## Mg8Ga2Si (C2/m)
ML-r2SCAN results
ratio of bulk modulus to shear modulus: 2.10

## La4GaAg3Pt7 (C2/m)
ML-r2SCAN results
ratio of bulk modulus to shear modulus: 3.42